Approximate values from a learned model for materials that may not exist (not calculations)

Compound	Theory	Remark	Result
amorphous Si63La30Al7 oxide	ML-HSE06 hybrid DFT	a learned potential made the glass	predicted band gap Eg including band-tail states 5.78 eV
amorphous Mg0.48Al0.39Si0.13O1.32	ML-HSE06 hybrid DFT	a learned potential made the glass	predicted band gap Eg including band-tail states 4.91 eV
amorphous silicon strontium titanium oxynitride (Sr/(Si+Sr+Ti) = 0.1, Ti/(Si+Sr+Ti) = 0.08, N/(N+O) = 0.07)	ML-HSE06 hybrid DFT	a learned potential made the glass	predicted band gap Eg including band-tail states 3.97 eV
amorphous Ge0.42Se0.28As0.19Te0.11	ML-HSE06 hybrid DFT	a learned potential made the glass	predicted bandgap energy with band tails omitted 1.55 eV
amorphous S0.6Ga0.22As0.12Ti0.06	ML-r2SCAN+D3	a learned potential made the glass	predicted bandgap energy with band tails omitted 1.63 eV
amorphous Te0.67Ga0.13As0.12Se0.08	ML-HSE06 hybrid DFT	a learned potential made the glass	predicted bandgap energy with band tails omitted 1.30 eV
amorphous yttrium silicon strontium oxynitride (Si/(Y+Si+Sr) = 0.38, Sr/(Y+Si+Sr) = 0.04, N/(N+O) = 0.15)	ML-r2SCAN meta-GGA	a learned potential made the glass	predicted band gap Eg including band-tail states 3.67 eV
amorphous Mg0.41Al0.31Ta0.28O1.58	ML-r2SCAN meta-GGA	a learned potential made the glass	predicted band gap Eg including band-tail states 3.99 eV